Surrogate-model predictions

According to ML-estimated HSE06, a complex of an aluminum vacancy and an iodine atom occupying an oxygen lattice site in alpha-Al2O3 (space group R-3c) (remark: shallow levels aren't counted) has an E(+1/0) - E_VBM of 1.76 eV.

At the ML-HSE06 level, a complex of interstitial nitrogen and a potassium atom occupying an aluminum lattice site in wurtzite AlN (remark: shallow levels aren't counted) shows an E(−2/−3) - E_VBM of 4.15 eV.

At the ML-estimated HSE06 level, a complex of a phosphorus atom occupying a zirconium lattice site and a nitrogen atom occupying an oxygen lattice site in m-ZrO2 (remark: shallow levels aren't counted) shows an E(+4/+3) - E_VBM of 1.86 eV.

At the ML-predicted HSE06 level, a complex of an yttrium atom occupying a hafnium lattice site and a cadmium atom occupying a hafnium lattice site in monoclinic HfO2 (space group P21/c) (remark: shallow levels aren't counted) shows an E(−1/−3) - E_VBM of 1.54 eV.